Surrogate-model predictions

estimated HSE06 gives molybdenum-site tantalum complexed with molybdenum-site tantalum (Ta_Mo–Ta_Mo) in molybdenite (moly disulfide) (P6_3/mmc, #194) (remark: shallow levels aren't counted) a transition level ε(1-/2-) measured from the VBM of 0.36 eV.
ML-estimated HSE06 gives zirconium-site aluminum complexed with zirconium-site barium (Al_Zr–Ba_Zr) in hafnium zirconate (Pc, #7) (ordered arrangement of the alloy atoms) (remark: shallow levels aren't counted) a transition level ε(1-/3-) measured from the VBM of 2.09 eV.
estimated HSE06 gives the lithium interstitial complexed with the vanadium interstitial in monoclinic zirconium(IV) oxide (P2_1/c, #14) (remark: shallow levels aren't counted) a transition level ε(1+/0) measured from the VBM of 4.45 eV.
surrogate HSE06 gives an aluminum interstitial complexed with the cobalt interstitial (Al_i–Co_i) in sapphire (aluminum(III) oxide) (remark: shallow levels aren't counted) a transition level ε(1+/0) measured from the VBM of 6.67 eV.
ML-HSE06 predicts that Sb on Si's site next to Ti on Si's site in 4H-SiC (P63mc) (remark: shallow levels aren't counted) has a transition level ε(1+/0) measured from the VBM of 2.54 eV.
ML-predicted HSE06 predicts that gallium-site beryllium complexed with the hydrogen interstitial (Be_Ga–H_i) in zinc-blende gallium monophosphide (remark: shallow levels aren't counted) has a transition level ε(0/2-) measured from the VBM of 1.92 eV.
ML-HSE06 predicts that aluminum-site beryllium complexed with lanthanum-site strontium (Be_Al–Sr_La) in rhombohedral lanthanum aluminium oxide (R-3c, #167) (remark: shallow levels aren't counted) has a transition level ε(1-/2-) measured from the VBM of 0.91 eV.
estimated HSE06 predicts that aluminum-site boron complexed with an aluminum interstitial (B_Al–Al_i) in 2H-aluminium nitride (remark: shallow levels aren't counted) has a transition level ε(3+/2+) measured from the VBM of 3.23 eV.